Learned estimates of DFT results (not first-principles results).

We ran ML-r²SCAN+rVV10 with HSE06 band edges on the TaN(100)/SnO monolayer contact (remark: this method failed a lab check) and found that its electron barrier is 1.52 eV.

When the Ta<sub>2</sub>Se/α-In<sub>2</sub>Se<sub>3</sub> monolayer (tetrahedral In down) contact is calculated with ML-r²SCAN+rVV10 with HSE06 band edges (remark: this method failed a lab check), the electron barrier is 0.13 eV.

We ran ML-r²SCAN+rVV10 with HSE06 band edges on monolayer WSSe (S side down) on HfSiS (remark: this method failed a lab check) and found that its electron barrier is 0.79 eV.

When the Cr(100)/GaS monolayer contact is calculated with ML-r²SCAN+rVV10 with HSE06 band edges (remark: this method failed a lab check), the electron barrier is 1.57 eV.

We ran ML-r²SCAN+rVV10 with HSE06 band edges on the Ir(111)/phosphorene monolayer contact (remark: this method failed a lab check) and found that its electron barrier is 0.39 eV.

We ran ML-r²SCAN+rVV10 with HSE06 band edges on the Pb(111)/GaS monolayer contact (remark: this method failed a lab check) and found that its electron barrier is 0.45 eV.

When the In(001)/ZrNCl monolayer contact is calculated with ML-r²SCAN+rVV10 with HSE06 band edges (remark: this method failed a lab check), the electron barrier is 0.18 eV.

When the Pt<sub>3</sub>Sn(111)/MoSi<sub>2</sub>N<sub>4</sub> monolayer contact is calculated with ML-r²SCAN+rVV10 with HSE06 band edges (remark: this method failed a lab check), the electron barrier is 0.95 eV.

When the Pd(111)/SnS monolayer contact is calculated with ML-r²SCAN+rVV10 with HSE06 band edges (remark: this method failed a lab check), the electron barrier is 0.94 eV.

When the Cu(111)/WSSe monolayer (S side down) contact is calculated with ML-r²SCAN+rVV10 with HSE06 band edges (remark: this method failed a lab check), the electron barrier is 0.43 eV.

When the Zr(10-10)/Sb<sub>2</sub>Te<sub>3</sub> monolayer contact is calculated with ML-r²SCAN+rVV10 with HSE06 band edges (remark: this method failed a lab check), the electron barrier is -0.01 eV.

We ran ML-r²SCAN+rVV10 with HSE06 band edges on the AuAl<sub>2</sub>(111)/WSSe monolayer (S side down) contact (remark: this method failed a lab check) and found that its electron barrier is 0.45 eV.

We ran ML-r²SCAN+rVV10 with HSE06 band edges on the Fe(100)/Sb<sub>2</sub>Te<sub>3</sub> monolayer contact (remark: this method failed a lab check) and found that its electron barrier is -0.22 eV.

We ran ML-r²SCAN+rVV10 with HSE06 band edges on the TiN(100)/ZrS<sub>2</sub> monolayer contact (remark: this method failed a lab check) and found that its electron barrier is 0.28 eV.

We ran ML-r²SCAN+rVV10 with HSE06 band edges on the Os(0001)/α-In<sub>2</sub>Se<sub>3</sub> monolayer (tetrahedral In down) contact (remark: this method failed a lab check) and found that its electron barrier is 0.13 eV.

When the Cu(100)/MoSe<sub>2</sub> monolayer contact is calculated with ML-r²SCAN+rVV10 with HSE06 band edges (remark: this method failed a lab check), the electron barrier is 0.67 eV.

We ran ML-r²SCAN+rVV10 with HSE06 band edges on the ZrTe<sub>2</sub>/SnS<sub>2</sub> monolayer contact (remark: this method failed a lab check) and found that its electron barrier is 0.28 eV.

We ran ML-r²SCAN+rVV10 with HSE06 band edges on the TiS<sub>2</sub>/MoSSe monolayer (Se side down) contact (remark: this method failed a lab check) and found that its electron barrier is 1.81 eV.

When monolayer α-In2Se3 (octahedral In down) on NiTe2 is calculated with ML-r²SCAN+rVV10 with HSE06 band edges (remark: this method failed a lab check), the electron barrier is -0.33 eV.

When the VS<sub>2</sub>/ZrS<sub>3</sub> monolayer contact is calculated with ML-r²SCAN+rVV10 with HSE06 band edges (remark: this method failed a lab check), the electron barrier is 0.95 eV.

We ran ML-r²SCAN+rVV10 with HSE06 band edges on the Cu(111)/phosphorene monolayer contact (remark: this method failed a lab check) and found that its electron barrier is 0.46 eV.

When the Cd(10-10)/ZrNCl monolayer contact is calculated with ML-r²SCAN+rVV10 with HSE06 band edges (remark: this method failed a lab check), the electron barrier is 0.16 eV.

We ran ML-r²SCAN+rVV10 with HSE06 band edges on the Pd(100)/h-BN monolayer contact (remark: this method failed a lab check) and found that its electron barrier is 2.88 eV.

When monolayer WS2 on Ag(110) is calculated with ML-r²SCAN+rVV10 with HSE06 band edges (remark: this method failed a lab check), the electron barrier is 0.39 eV.

We ran ML-r²SCAN+rVV10 with HSE06 band edges on the Y(0001)/h-BN monolayer contact (remark: this method failed a lab check) and found that its electron barrier is 1.44 eV.

When the Ni(110)/MoS<sub>2</sub> monolayer contact is calculated with ML-r²SCAN+rVV10 with HSE06 band edges (remark: this method failed a lab check), the electron barrier is 0.77 eV.

We ran ML-r²SCAN+rVV10 with HSE06 band edges on monolayer WSSe (Se side down) on Cu(100) (remark: this method failed a lab check) and found that its electron barrier is 0.86 eV.

We ran ML-r²SCAN+rVV10 with HSE06 band edges on the RuAl(110)/HfS<sub>2</sub> monolayer contact (remark: this method failed a lab check) and found that its electron barrier is 0.46 eV.

When monolayer arsenene on Ir(111) is calculated with ML-r²SCAN+rVV10 with HSE06 band edges (remark: this method failed a lab check), the electron barrier is 0.90 eV.

We ran ML-r²SCAN+rVV10 with HSE06 band edges on the Ru(0001)/MoSSe monolayer (Se side down) contact (remark: this method failed a lab check) and found that its electron barrier is 0.93 eV.

We ran ML-r²SCAN+rVV10 with HSE06 band edges on the Ag(110)/α-In<sub>2</sub>Se<sub>3</sub> monolayer (octahedral In down) contact (remark: this method failed a lab check) and found that its electron barrier is -0.57 eV.

When the Ti<sub>2</sub>CCl<sub>2</sub>/MoSSe monolayer (S side down) contact is calculated with ML-r²SCAN+rVV10 with HSE06 band edges (remark: this method failed a lab check), the electron barrier is 0.38 eV.